Task: estimate the ML-r2SCAN result for Rb2K2BeAs2 (space group R-3m).
Answer: electronic dielectric permittivity εel (r2SCAN meta-GGA) 4.3

Q: What does ML-r2SCAN give for Ag2Zn2TeO6 (space group C2/m) (remark: without LO-TO splitting)?
A: The highest-frequency Γ mode without LO–TO splitting is 660 cm⁻¹.

Q: What does ML-r2SCAN with HSE06 band edges give for H in an interstitial position (H(i)) in Ga4O8Ti (space group C2/m) (remark: further charges may be stable)?
A: The charge-state transition level (0/+) referenced to the VBM is 3.6 eV.

Q: What does ML-HSE06 give for ordered Si0.75Sn0.25O2 (space group P2/m)?
A: The ε∞ is 3.1.

Q: What does ML-r2SCAN+rVV10 give for BaMnSe4Sr2 (space group Cmcm)?
A: The me* is 0.6 m_e.

Q: What does ML-r2SCAN give for a Pd2Ga contact on AlN(000-1)?
A: The areal energy density of the interface is 2.2 J/m2.

Task: estimate the ML-r2SCAN+rVV10 result for CuAu(101)/FeB-structured TiSi(110) (remark: this method failed a lab check).
Answer: work of separation W_sep 2.5 J/m2

Q: What does ML-HSE06 give for BaPbSe8Si4Sr8 (space group P2_1/m)?
A: The estimated VBM–CBM gap is 1.3 eV.

Q: What does ML-r2SCAN+rVV10 give for amorphous Cu54Hf28La13Si5 oxide (remark: a learned potential made the glass)?
A: The Young's modulus is 95 GPa.

Task: estimate the ML-r2SCAN result for Ca9Al4Sn6Mo2 (space group Immm).
Answer: G-modulus 32 GPa

Q: What does ML-r2SCAN+rVV10 give for Fm-3m NaCl(100) on Pm-3m BaSnO3(100) (remark: this method failed a lab check)?
A: The work of separation W_sep is 0.9 J/m2.

Q: What does ML-r2SCAN+U give for Ge6MgMn5NiO24 (space group P1)?
A: The me* is 4 m_e.

Q: What does ML-r2SCAN+rVV10 give for Ag2CdSSe3Si (space group Cm)?
A: The estimated VBM–CBM gap is 0.9 eV.

Q: What does ML-r2SCAN+rVV10 give for a-Ta2O5–TiO2 (48.1 mol% Ta2O5, 51.9 mol% TiO2) (remark: a learned potential made the glass)?
A: The ΔEf is -3.1 eV/atom.

Task: estimate the ML model of the study of adsorption in HSE06 (starting from r2SCAN's structures) result for the (001) surface of BeCd2O3 (space group P2_1).
Answer: ΔE_H* (HSE06) -0.6 eV

Task: estimate the ML-r2SCAN, quasi-harmonic to first order result for ordered K0.75Na0.25AgO (space group P2).
Answer: average linear CTE at 300 K (r2SCAN) 19 ppm/°C